MoNi2B4 (Immm) by ML-DFT (r2SCAN) => unscreened Drude plasma energy 4.06 eV